Calculated results with some random noise added

Crystal	Case	Theory	Remark	Result
m-HfO2	Y in place of one Hf atom beside a N_O substitution	approximate HSE06	-	+4/+3 ionization level above the VBM 0.15 eV
wurtzite GaN	B_Ga-V_Ga pair	approximate HSE06	B_Ga–v_Ga can rearrange into a lower defect	Fermi-level-dependent binding energy at mid-gap 0.33 eV